Compound	Symmetry	Method	Result
GaTe	C2/m	ML-HSE	ε∞ 8.3
CuO16S2Sb6	P-1	ML-HSE	ε∞ 3.88
CaO6Pd3Ra2	Fmmm	ML-HSE	ε∞ 4.68
lutetium orthoaluminate (LuAlO3)	Ia-3	ML-r2SCANh	ε∞ 3.52
InK2Se4	C2/m	ML-r2SCAN and r2SCAN+rVV10	ε∞ 5.03
Rb2Pu(PO4)2	P-3	ML-HSE	ε∞ 2.63
OSbSe	I4/mmm	ML-r²SCAN	high-frequency dielectric constant ε∞ (r2SCAN) 12.1
Ba2FKO4Sn	I4/mcm	ML-r²SCAN	ε∞ 3.27
yttrium orthotantalate (YTaO4)	I4_1/amd	ML-r²SCAN	high-frequency dielectric constant ε∞ (r2SCAN) 3.71
Hf3InO8	Cm	ML-HSE	ε∞ 4.10
BaGa4Te7	C2	ML-HSEsol	ε∞ 8.01
Al4BFGaHNa8O26Si6	P1	ML-r²SCAN	high-frequency dielectric constant ε∞ (r2SCAN) 2.22